Machine-learning estimates, not calculations

crystal, theory, remark, work of separation [J/m²]
L12 VIr3(100)/rhombohedral SrSn2As2(0001) junction, estimated r2SCAN+rVV10, -, 2.3
cubic LaPd3(100)/cubic CoGa(110) junction, estimated r2SCAN+rVV10, -, 3.2
Tl(0001)/NiSi(210) interface, estimated r2SCAN+rVV10, "this method has passed no lab check, and failed one on pairs that react", 1.5
cubic CoGa(110)/orthorhombic Zr3AlN(010) junction, estimated r2SCAN+rVV10, -, 3.8
L12 ScRh3(111)/C15 HfMo2(111) junction, estimated r2SCAN+rVV10, -, 5.2
fcc Ag(110)/hexagonal WC(10-10) junction, estimated r2SCAN+rVV10, -, 2.2
hexagonal Ti(0001)/hexagonal Mg(10-10) junction, estimated r2SCAN+rVV10, -, 2.5
cubic Mo3Ge(111)/trigonal TiTe2(0001) junction, estimated r2SCAN+rVV10, -, 1.7
orthorhombic YSi(111)/hexagonal Ho(10-10) junction, estimated r2SCAN+rVV10, -, 2.3
La(001)/brookite-structured TiO2(110) interface, estimated r2SCAN+rVV10, this method failed a lab check: a work of adhesion's change between two substrates, 2.2
tetragonal AgAlS2(101)/ilmenite-type CaSnO3(01-12) junction, estimated r2SCAN+rVV10, -, 0.9
Tl(0001)/C49-structured TiSi2(111) interface, estimated r2SCAN+rVV10, "this method has passed no lab check, and failed one on pairs that react", 1.2
pyrite-type PtAs2(110)/orthorhombic BaZnF4(010) junction, estimated r2SCAN+rVV10, -, 0.5
P63/mmc Ru(0001) on Pmmn Cu3Sn(100), estimated r2SCAN+rVV10, -, 4.1
Pnma Ir3Si4(100) on I-42d CaGeN2(110), estimated r2SCAN+rVV10, this method failed a lab check: work of separation, 2.6
R-3 BaSnF6(11-20) on Fm-3m Na2Se(111), estimated r2SCAN+rVV10, -, 0.4